Estimates for ideal, clean interfaces

TmNiSb (100) [F-43m] deposited on LiCoO2 (10-14) [R-3m] by estimated r²SCAN+rVV10 -> separation work 1.85 J/m2
CaCl2 (100) [Pnnm] deposited on LaSeF (10-10) [P6_3/mmc] by estimated r²SCAN+rVV10 -> separation work 0.44 J/m2
BeTe (111)B [F-43m] deposited on RbDyS2 (0001) [R-3m] by estimated r²SCAN+rVV10 -> separation work 0.46 J/m2
YSi2 (103) [I4_1/amd] deposited on CaGa2As2 (10-14) [R-3m] by estimated r²SCAN+rVV10 (remark: this method failed a lab check: work of separation) -> separation work 0.97 J/m2